Learned estimates of DFT results for known or invented materials.

With ML-r²SCAN, we obtain for Ba7 N4 O12 Ta4 Zn1 (space group C2/c) an electron band mass of 1.09 mₑ. With ML-HSE06 with spin-orbit coupling where it matters, we obtain for Li1 O1 Se1 Y1 (space group P4/nmm) an electron band mass of 0.70 mₑ. Calculations on C3H4N4 (space group P21/c) with ML-r²SCAN+rVV10 yield an electron band mass of 4.7 mₑ. Calculations on Cs5K5Pd2S4I2 (space group R3m) with ML-r²SCAN+rVV10 yield an electron band mass of 0.68 mₑ. With ML-r²SCAN+rVV10, we obtain for LaYNb2CrO11 (space group P-1) an electron band mass of 13.8 mₑ. With ML-r²SCAN, we obtain for As1 Li2 P1 Ra1 Sr1 (space group P3m1) an electron band mass of 0.46 mₑ. Calculations on Co3 F12 Ni1 (space group C2/c) with ML-r²SCAN+U yield an electron band mass of 11.6 mₑ. Calculations on Cs1 F5 Se1 (space group Pnma) with ML-r²SCAN yield an electron band mass of 2.8 mₑ.